Estimated by a model fitted to DFT

When the manganese–lithium complex (Mn_i–Li_Zn) in zinc monoxide is calculated with surrogate HSE06 hybrid DFT (remark: shallow levels aren't counted), the donor level (+1/0) above E_v is 2.22 eV. When the carbon–phosphorus complex (C_i–P_Si) in elemental silicon is calculated with ML-predicted HSE06 hybrid DFT, the complex binding energy for P_Si⁺¹ + C_i⁻¹ → (P_Si-C_i)⁰ (positive if bound) is 0.86 eV. When the indium–gallium complex (InHf–GaZr) in ordered Hf0.5Zr0.5O2 (No. 7) (alloy with ordered site occupancy) is calculated with surrogate HSE06 hybrid DFT (remark: shallow levels aren't counted), the donor level (+1/0) above E_v is 0.56 eV. When the beryllium–sodium complex (Be_i–Na_Hf) in hafnium dioxide (No. 29) is calculated with ML-HSE06 hybrid DFT, the complex binding energy for Na_Hf⁻¹ + Be_i⁺² → (Na_Hf-Be_i)⁺¹ (positive if bound) is 1.06 eV. We ran ML-predicted HSE06 hybrid DFT on chlorine interstitial migration in bulk 2H-tungsten(IV) sulfide (No. 194) (+1 charge state) and found that its migration barrier is 0.94 eV. We ran estimated HSE06 hybrid DFT on the bromine–aluminum complex (BrC–AlC) in cubic diamond (carbon) and found that its complex binding energy for E_F at the VBM (positive if bound) is 2.93 eV. When Mg on C's site next to Te on C's site in 3C-SiC (F-43m) is calculated with ML-estimated HSE06 hybrid DFT, the complex binding energy for Mg_C⁻² + Te_C⁺² → (Mg_C-Te_C)⁰ (positive if bound) is 1.68 eV. We ran surrogate HSE06 hybrid DFT on Al on Ga's site next to Te on Sb's site in zinc-blende GaSb (F-43m) and found that its complex binding energy for Al_Ga⁰ + Te_Sb⁺¹ → (Al_Ga-Te_Sb)⁺¹ (positive if bound) is 0.06 eV. We ran surrogate HSE06 hybrid DFT on the iron–vacancy complex (Fe_i–V_N) in aluminium nitride and found that its complex binding energy for E_F at midgap (positive if bound) is 0.7 eV. When the calcium–arsenic complex (CaSi–AsO) in α-quartz silicon(IV) oxide (No. 154) is calculated with ML-predicted HSE06 hybrid DFT (remark: shallow levels aren't counted), the triple donor level (+3/+2) below E_c is 6.29 eV. We ran estimated HSE06 hybrid DFT on the rhenium–calcium complex (ReW–CaW) in 2H-tungsten(IV) selenide and found that its complex binding energy for Ca_W⁰ + Re_W⁺¹ → (Ca_W-Re_W)⁺¹ (positive if bound) is 0.38 eV. When P on O's site next to S on O's site in beta-Ga2O3 (C2/m) is calculated with ML-HSE06 hybrid DFT (remark: shallow levels aren't counted), the transition level (+3/+1) above E_v is 1.67 eV.